Estimated by a model fitted to DFT

We ran ML-predicted DFT-r2SCAN on B_i migration in cubic yttria (Y2O3) (space group Ia-3) (bixbyite, 1+ charge state) and found that its migration barrier is 1.4 eV.